These calculated values have been blurred a little, so none is exact

approximate HSE06 run on sapphire (Al2O3), complex of a C atom occupying an Al site and Mg on the Al site finished: binding energy for all-neutral constituents = 4.69 eV
approximate HSE06 run on HfO2 [Pca21], complex of a Ti_Hf substitution and an O_i interstitial finished: fixed-charge binding energy (q = -3) = -0.41 eV
approximate HSE06 run on low quartz (SiO2), As on Si's site next to interstitial O finished: transition level above valence band (+1/0) = 2.45 eV
approximate r2SCAN run on MoS2 [P63/mmc], interstitial In atoms in charge state +1, bulk 2H (remark: r2SCAN's barrier changed by -0.25 eV from the smaller supercell to the larger, so it may not be converged in the cell's size) finished: migration barrier (within the (0 0 1) plane) = 1.48 eV
approximate HSE06 run on 4H-SiC, Al on Si's site next to Ge on Si's site finished: stabilization energy of the pair in Al_Si(0) + Ge_Si(0) → Al_Si–Ge_Si(0) = -0.18 eV
approximate HSE06 run on m-ZrO2, Sr in place of one Zr atom beside C replacing an O atom finished: energy gain upon C_O(+1) + Sr_Zr(-2) → C_O–Sr_Zr(-1) = 1.53 eV
approximate HSE06 run on wurtzite GaN [P63mc], Mg_Ga-S_N pair finished: binding energy (positive if they attract) (Fermi level at the valence band's top) = 0.35 eV
approximate HSE06 run on zinc-blende GaAs [F-43m], B_Ga-S_As pair finished: reaction energy gain for B_Ga(0) + S_As(+1) → B_Ga–S_As(+1) = -0.31 eV
approximate HSE06 run on β-Ga2O3, lithium at a gallium site next to zirconium substituting for gallium finished: complex binding energy, Li_Ga(0) + Zr_Ga(+1) → Li_Ga–Zr_Ga(+1) = 0.35 eV
approximate HSE06 run on rutile TiO2, Al on Ti's site next to Nb on Ti's site (remark: sensitive to the host's soft mode) finished: binding energy in the neutral charge state = 3.14 eV
approximate HSE06 run on HfZrO4 [Pc], Ti_Hf-Y_Zr complex, an ordered alloy finished: E_C − ε(-1/-2) = 1.36 eV
approximate HSE06 run on diamond cubic Si [Fd-3m], 1NN complex of one Se atom in place of a host Si atom with the Au_Si substitutional defect finished: thermodynamic charge transition level (+2/+1) from the valence band = 0.08 eV